Surrogate-model predictions

## trigonal Ti₂O(011̄1) grown on tetragonal NbBO₄(110)
ML-predicted r2SCAN+rVV10 results
remark: this method failed a lab check: work of separation
work of interfacial separation: 2.45 J m⁻²

## Pm-3m ZrIr3(111) on P41212 Ti5Si4(001)
ML-predicted r2SCAN+rVV10 results
work of interfacial separation: 4.36 J m⁻²

## cubic RuAl(100) grown on orthorhombic ZnCl₂(010)
ML-predicted r2SCAN+rVV10 results
remark: this method failed a lab check: work of separation
work of interfacial separation: 1.75 J m⁻²

## Rh(001) in contact with CoSi₂(111)
ML-predicted r2SCAN+rVV10 results
remark: this method has passed no lab check, and failed one on pairs that react
work of separation (WoS): 4.86 J m⁻²